Mn (space group Fm-3m), dilute V solute by ML-r2SCAN meta-GGA -> solution energy referenced to the solute's elemental chemical potential -0.3 eV
ω-Hf, dilute Sn solute by ML-r2SCAN meta-GGA -> solution energy referenced to the solute's elemental chemical potential -0.7 eV